Crystal, Space group, Method, Onset of direct absorption at 10 per μm [eV]
potassium mercury vanadium chloride KHg2VCl8, "P-1, #2", ML-r2SCAN+rVV10 shifted to the HSE06 gap, 4.70